## La2RhAlO6 (space group C2/m)
ML-GW (G0W0 from r2SCAN) results
predicted direct gap E$_{g}$,dir with spin-orbit coupling included: 3.40 eV